BaCuPd2 (space group P4/mmm) | ML-DFT (r2SCAN) | Re(ε) at 633 nm 3.2
Ge₅Sn₂ (space group C2/m) | ML-DFT (r2SCAN) | Re(ε) at 633 nm 14.4
Sc₆Ru₅As (space group Immm) | ML-DFT (r2SCAN) | Re(ε) at 633 nm 1.4
CaPd2Sn (space group Cmc21) | ML-DFT (r2SCAN) | Re(ε) at 633 nm -5.4
La₂Y₂Pt₃ (space group I2₁3) | ML-DFT (r2SCAN) | Re(ε) at 633 nm -8.0
FePd₂Al₅ (space group I4/mmm) | ML-DFT (r2SCAN) | Re(ε) at 633 nm 2.7
NiFe4Si2 (space group P42/mnm) | ML-DFT (r2SCAN) | Re(ε) at 633 nm -2.8
Pd₄CuGa₂ (space group P4/mmm) | ML-DFT (r2SCAN) | Re(ε) at 633 nm -6.7